Machine-learning estimates, not calculations

cubic NiSi₂(111)/orthorhombic Ca₃AsN(110) was studied in surrogate r²SCAN+rVV10 (remark: this method failed a lab check: work of separation), where its W_sep equals 1.3 J/m2.

hexagonal Nb₄AlC₃(0001)/tetragonal Ta₂Ni(211) was studied in surrogate r²SCAN+rVV10, where its W_sep equals 4.7 J/m2.

hexagonal La(0001)/orthorhombic BiCuS₂(001) was studied in surrogate r²SCAN+rVV10 (remark: this method failed a lab check: work of separation), where its W_sep equals 3.09 J/m2.

Within surrogate r²SCAN+rVV10, tetragonal TiAl(101)/hexagonal Mg(10-11) is found to have a W_sep of 2.09 J/m2.